# Approximate values from a learned model for materials that may not exist

When Tl3FSb4O14 in C2/c is calculated with ML-r2SCAN shifted to the HSE06 gap, the birefringence at long wavelengths is 0.032. We ran ML-r2SCAN+rVV10 shifted to the HSE06 gap on C2H9AgN2O2 in P21/c and found that its birefringence at long wavelengths is 0.079. We ran ML-r2SCAN shifted to the HSE06 gap on Hf7Ge2MoRuO23 in P1 and found that its birefringence at long wavelengths is 0.095. We ran ML-r2SCAN+rVV10 shifted to the HSE06 gap on Fr2AlPH6Br2Cl6 in Pnma and found that its birefringence at long wavelengths is 0.0188.